# Properties predicted by machine learning for known or invented materials

Calculations on In0.125Ga0.875As0.5P0.5/In0.0625Al0.3125Ga0.625P on GaAs(001) with ML-HSE06 + SOC (remark: this method failed a lab check) yield a band offset CBM(In0.0625Al0.3125Ga0.625P) − CBM(In0.125Ga0.875As0.5P0.5) of -0.14 eV.